Learned estimates of DFT results:

The (114) face of PSb2Ti6 in I-4m2, No. 119 was studied in ML-r²SCAN, where its E_vac − EF equals 3.85 eV.
The (011) face of C2PV5 in Immm, No. 71 was studied in ML-r²SCAN, where its E_vac − EF equals 3.91 eV.